Dy3GaCoSiTe2S7 (space group C2, No. 5), at 300 K
functional: ML-r2SCAN
tunnelling contribution as a percentage of thermal conductivity: 14.5

Pb4SiS5 (space group P1, No. 1), at 300 K
functional: ML-r2SCAN
tunnelling contribution as a percentage of thermal conductivity: 27.4

Y6Lu2Ta2Zn4O21 (space group C2, No. 5), at 300 K
functional: ML-r2SCAN
tunnelling contribution as a percentage of thermal conductivity: 20.4

MgTaNbO6 (space group Amm2, No. 38), at 300 K
functional: ML-r2SCAN
tunnelling contribution as a percentage of thermal conductivity: 11.3

BaTlV2GaF8 (space group I-42d), at 300 K
functional: ML-r²SCAN+U
tunnelling contribution as a percentage of thermal conductivity: 42.9

Th2VAsO8F2 (space group P-1), at 300 K
functional: ML-r2SCAN
tunnelling contribution as a percentage of thermal conductivity: 15.7

Li2ZnGeSe2O2 (space group P6_3, No. 173), at 300 K
functional: ML-r2SCAN
tunnelling contribution as a percentage of thermal conductivity: 2.5

Na2Nd2Al2TeO10 (space group P-6m2, No. 187), at 300 K
functional: ML-r2SCAN
tunnelling contribution as a percentage of thermal conductivity: 9.8